# Neural-network predictions for known or invented materials (not calculations)

[ML-r²SCAN] HfZrSeN2 [Immm]: strongest infrared line's intensity = 3914 km/mol
[ML-r²SCAN] LaHo2MgZn4 [R-3m] (remark: 4f moments left out): magnetic moment = 0.00 μB per atom